# Predictions of a model fitted to DFT for real and hypothetical materials (not simulated directly)

| Compound | Theory | Density ρ [g/cm³] |
|---|---|---|
| amorphous As69Mg31 oxynitride with 35% N | an ML model of a learned potential | 3.88 |